Values estimated by a neural network for real and hypothetical materials (not simulated directly)

Formula; Functional; Remark; Formation energy E_f [eV per atom]
amorphous Ba50Si50 oxynitride with 47% N; ML-r2SCAN+rVV10; a learned potential made the glass; -2.21